Properties predicted by machine learning for materials that may not exist

When In₄CaSrO₈ (space group R3m) is calculated with ML-r2SCAN meta-GGA, the bulk modulus is 129 GPa.
When Mn₂SrS₄ (space group Fddd) is calculated with ML-r²SCAN+rVV10, the bulk modulus is 46 GPa.